Estimated by a model fitted to DFT

- TaB2(10-11) on top of PbS(100): surrogate r²SCAN+rVV10 (remark: this method failed a lab check: work of separation) W_sep 1.25 J/m^2
- Cu(111) on top of TiSi(001): surrogate r²SCAN+rVV10 W_sep 2.89 J/m^2
- SnTe(111) on top of NaHoS2(0001): surrogate r²SCAN+rVV10 W_sep 0.63 J/m^2
- ThN(100) on top of Ag2BaS2(0001): surrogate r²SCAN+rVV10 (remark: this method failed a lab check: work of separation) W_sep 1.58 J/m^2
- PtSn(10-10) on top of Be(10-11): surrogate r²SCAN+rVV10 W_sep 1.96 J/m^2
- TiSi2(111) [Fddd] on top of CaH2(011): surrogate r²SCAN+rVV10 (remark: this method failed a lab check: work of separation) W_sep 1.28 J/m^2
- Cr2AlC(10-10) on top of Ag(100): surrogate r²SCAN+rVV10 W_sep 1.58 J/m^2
- hexagonal CdSe(10-10) on top of MgB4(100): surrogate r²SCAN+rVV10 W_sep 0.87 J/m^2
- film of Ga(010) on CrB-type NbB(111): surrogate r²SCAN+rVV10 (remark: this method has passed no lab check, and failed one on pairs that react) W_sep 2.92 J/m^2
- β-MoTe2(001) on top of PdCoO2(01-15): surrogate r²SCAN+rVV10 W_sep 1.25 J/m^2
- film of Li(110) on orthorhombic perovskite-type CaTiO3(100): surrogate r²SCAN+rVV10 (remark: this method failed a lab check: a work of adhesion's change between two substrates) W_sep 1.37 J/m^2
- Sr2GeSe4(010) on top of SiC(110) [F-43m]: surrogate r²SCAN+rVV10 W_sep 0.91 J/m^2
- Fddd TiSi2(010) on P-3m1 CaMg2As2(10-11): surrogate r²SCAN+rVV10 (remark: this method failed a lab check: work of separation) W_sep 1.13 J/m^2
- LaZn(100) on top of Ti3B4(001): surrogate r²SCAN+rVV10 W_sep 2.78 J/m^2
- Pm-3m HfIr3(100) on Fm-3m CaF2(111): surrogate r²SCAN+rVV10 (remark: this method failed a lab check: work of separation) W_sep 0.84 J/m^2
- Rh2P(111) on top of TaAs2(10-1): surrogate r²SCAN+rVV10 W_sep 1.88 J/m^2
- LaLuO3(100) on top of CsAu(110): surrogate r²SCAN+rVV10 W_sep 0.85 J/m^2
- Pnma InSbS3(001) on Pm-3m SrTiO3(100): surrogate r²SCAN+rVV10 W_sep 0.5 J/m^2
- P63/mmc Zr(0001) on I4/mcm Pt3Ge(211): surrogate r²SCAN+rVV10 W_sep 4.91 J/m^2
- P63/mmc Co(0001) on Pm-3m HfRu(100): surrogate r²SCAN+rVV10 W_sep 4.62 J/m^2
- Be(0001) on ZnGa2O4(001) (spinel structure): surrogate r²SCAN+rVV10 (remark: this method failed a lab check: a work of adhesion's change between two substrates) W_sep 1.06 J/m^2
- Sn(101) on top of BaMg2As2(10-11): surrogate r²SCAN+rVV10 (remark: this method failed a lab check: work of separation) W_sep 0.71 J/m^2
- In(101) on MgCO3(10−14) (calcite structure): surrogate r²SCAN+rVV10 (remark: this method failed a lab check: a work of adhesion's change between two substrates) W_sep 0.33 J/m^2
- Nb3Se4(10-10) on top of cubic C(110): surrogate r²SCAN+rVV10 (remark: this method failed a lab check: work of separation) W_sep 2.12 J/m^2